{"compound": "Ba8GeN6", "space_group": "Ima2, No. 46", "system": "(211) face", "method": "ML-DFT-r2SCAN", "work function [eV]": 2.03}
{"compound": "R-3m Tl2O(0001) on P42/mnm MgF2(110), fit 2", "method": "ML-r²SCAN+rVV10 with HSE06 band edges", "valence offset (film less substrate) [eV]": 6.26}
{"compound": "Sc2ZrRh", "space_group": "Imm2, No. 44", "system": "(112) face", "method": "ML-DFT-r2SCAN", "surface energy [J/m²]": 1.48}
{"compound": "Mg3Zr4CS5O", "space_group": "P-6m2, No. 187", "method": "ML-DFT-r2SCAN", "formation energy [eV per atom]": -1.79}
{"compound": "melt-quenched amorphous Ta–Si–O–N (23.5 at.% Ta, 8.7 at.% Si, 51.6 at.% O and 16.3 at.% N)", "method": "ML-r²SCAN+rVV10", "remark": "a learned potential made the glass", "formation energy [eV/atom]": -2.53}
{"compound": "melt-quenched amorphous HfSiTeSe (atomic ratio Hf:Si:Te:Se = 19:14:24:43)", "method": "ML-r²SCAN+D3", "remark": "a learned potential made the glass", "formation energy [eV/atom]": -0.54}
{"compound": "Lu3Ta on amorphous HfSiO4", "method": "ML-DFT-r2SCAN", "remark": "a learned potential made the glass", "unrelaxed work of separation [J/m²]": 3.29}
{"compound": "LuZn3Bi2Pd3", "space_group": "I41/a, No. 88", "system": "(101) face", "method": "ML-DFT-r2SCAN", "work function [eV]": 4.27}
{"compound": "Nd3Ni4Sn4", "space_group": "Immm, No. 71", "system": "(011) face", "method": "ML-DFT-r2SCAN", "work function [eV]": 3.22}
{"compound": "ThRuGe2", "space_group": "P21/m, No. 11", "system": "(111) face", "method": "ML-DFT-r2SCAN", "work function [eV]": 3.99}
{"compound": "MoBiIrO6", "space_group": "P42nm, No. 102", "method": "ML-r²SCAN+U", "electron effective mass [electron masses]": 1.66}
{"compound": "NbS on AlGaAs2(001)", "method": "ML-r²SCAN with HSE06 band edges", "remark": "this method failed a lab check", "electron barrier [eV]": 1.00}
{"compound": "Zn2(SeO4)Se", "space_group": "Cm, No. 8", "method": "ML-r²SCAN+rVV10", "formation energy [eV per atom]": -1.04}
{"compound": "a-Hf0.9Ca0.1O1.16N0.5/4H-SiC stack", "method": "ML-r²SCAN with hybrid band edges", "remark": "a learned potential made the glass; this method failed a lab check", "electron barrier [eV]": 0.17}
{"compound": "IrV2O7", "space_group": "Pnma, No. 62", "system": "(011) face", "method": "ML-RPBE", "adsorption energy of N by RPBE [eV]": 1.87}
{"compound": "melt-quenched amorphous Hf–Ta–Al–Zr–O (16.4 at.% Hf, 8.2 at.% Ta, 4.6 at.% Al, 3.6 at.% Zr and 67.3 at.% O)", "method": "ML-r²SCAN with HSE06's shift", "remark": "a learned potential made the glass; this method failed a lab check", "predicted Tauc gap [eV]": 4.96}